Rough figures, taken from calculations and perturbed at random.

Based on approximate PBE0, the transition level above valence band (-1/-2) for an Al–Al defect pair (Al_Si–Al_Si) in sinoite (Si2N2O) is estimated at 3.07 eV.
Here the transition level above valence band (+1/0) for a Mg–Mg defect pair (Mg_In–Mg_In) in c-In2O3 (remark: the host may rearrange around Mg_In–Mg_In(+1)) is given by approximate r2SCAN meta-GGA as about 0.05 eV.
The short answer is that the approximate PBE0 transition level above valence band (+1/0) for a N–F defect pair (N_O–F_O) in alpha-Al2O3 is about 3.1 eV.
Here the transition level above valence band (0/-2) for N on O's site next to Si on Sc's site in cubic Sc2O3 (Ia-3) is given by approximate PBE0 as 5.42 eV.
[approximate r2SCAN meta-GGA] The transition level above valence band (-1/-2) for Mg on Ga's site next to Si on As's site in zinc-blende GaAs (F-43m) is about 0.22 eV.
